# Learned estimates of DFT results (not first-principles results)

We ran ML-hybrid DFT (HSE06) on a-S0.76Ga0.11Sb0.1Ge0.03 (remark: a learned potential made the glass) and found that its estimated band gap excluding tail states is 2.14 eV.

We ran ML-r2SCAN with HSE06 band edges on Nb3Pb in contact with ZnO(000-1) (remark: this method failed a lab check) and found that its n-type SBH is 0.30 eV.

When the InAlAs (In content 56.25%)/InAsP (P content 50%) heterojunction on a (001) InP substrate is calculated with ML-HSE06 with spin–orbit coupling (remark: this method failed a lab check), the ΔEc (second layer relative to the first layer) is -0.37 eV.

When the cubic Ge(110)/tetragonal TeO2(110) heterojunction, fit 2 is calculated with ML-r2SCAN+rVV10 with HSE06 band edges, the ΔEv (film relative to the substrate) is 2.45 eV.